Q: What does ML-r²SCAN+rVV10 give for the (110) surface of SnTe4 (P4/mcc)?
A: The workfunction is 4.49 eV.

Task: estimate the ML-r²SCAN result for Ti on top of In2AsP (110).
Answer: energy per unit interface area -1.58 J/m^2

Task: estimate the ML-r²SCAN result for a neutral Te vacancy in HfTe (P-6m2) (Te-rich).
Answer: formation energy E_f 4.25 eV

Q: What does ML-r²SCAN+U give for Na4Mn3NiWO10 (No. 2)?
A: The ΔEf is -2.01 eV atom⁻¹.

Q: What does ML-r²SCAN+rVV10 give for RbKGa2O4 (Pbca)?
A: The effective mass of holes is 9.2 m_0.

Task: estimate the ML-HSE06 result for NaBi7As6Te2 (No. 115).
Answer: estimated energy gap 0.00 eV

Q: What does ML-r²SCAN+rVV10 give for Na6DyY2Sc3Se12 (No. 12)?
A: The electron band mass is 0.68 m_0.

Task: estimate the ML-r²SCAN+rVV10 result for Sn (100)/Y2O3 (110) (remark: this method failed a lab check).
Answer: work of separation 0.84 J/m^2

Task: estimate the ML-r²SCAN+rVV10 with HSE06 band edges result for P63/mmc C(0001) on Pm-3m BaSnO3(110), fit 3 (remark: this method failed a lab check).
Answer: n-type Schottky barrier -0.21 eV

Task: estimate the ML-r²SCAN result for WIr3 on top of AlGaAs2 (110).
Answer: energy per unit interface area 1.27 J/m^2

Q: What does ML-HSE06 give for CaSn2Ge(SO4)6 (No. 146)?
A: The ε_inf is 2.65.

Task: estimate the ML-r²SCAN, quasi-harmonic to first order result for VCr3N (No. 129).
Answer: direction-averaged linear expansion coefficient αL(300 K) computed with the r2SCAN functional 8.2 ppm/K

Task: estimate the ML-PBEsol with spin–orbit coupling result for SrAu2Ga2 (No. 129).
Answer: ρ(300 K) 31.5 uOhm cm

Task: estimate the ML model of a learned potential result for a-Ge27Se54Si5Te14.
Answer: ρ_mass 4.15 g/cm3

Q: What does ML-r²SCAN+U give for Sr2Y4Tl2Fe4O15 (No. 55)?
A: The modulus of rigidity (G) is 56 GPa.

Task: estimate the ML-r²SCAN+rVV10 result for the ferrous selenide (001) surface (No. 119).
Answer: valence band maximum below the vacuum level 5.20 eV

Q: What does ML-r²SCAN+rVV10 give for Ba5Nb4O15 (0001) on top of ZnO (10-10) (remark: this method failed a lab check)?
A: The work of separation is 1.01 J/m^2.

Q: What does ML-r²SCAN give for the YCu12 (321) surface (No. 220)?
A: The surface energy γ is 1.60 J/m^2.

Task: estimate the ML-r²SCAN result for BaIr4S8 (No. 12).
Answer: electron band mass 1.43 m_0

Q: What does ML-r²SCANh give for Sc3As5O12 (No. 217) (remark: without LO-TO splitting)?
A: The highest-frequency Γ mode without LO–TO splitting is 814 cm^-1.

Q: What does ML-r²SCAN give for Zr6Sc8Zn2N9 (Pmmm)?
A: The modulus of rigidity (G) is 110 GPa.

Task: estimate the ML-HSE06 result for CrAg10Cl3O3F19 (No. 187).
Answer: estimated energy gap 0.00 eV

Task: estimate the ML-r²SCAN result for LaScTeO6 (P-31c) (remark: without LO-TO splitting).
Answer: highest-frequency Γ mode without LO–TO splitting 717 cm^-1

Q: What does ML-r²SCAN+rVV10 give for europium dibromide (No. 62)?
A: The electron band mass is 0.54 m_0.